Machine-learning estimates for materials that may not exist (not simulated directly).

Task: estimate the ML-r²SCAN shifted to the HSE06 gap result for Na2PtF6 in P-31m.
Answer: refractive index at 589 nm 1.55

Q: What does ML-DFT (r2SCAN) give for Pr3Ge2O8Cl in C2/c?
A: The vibrational free energy (600 K) is -69 meV/atom.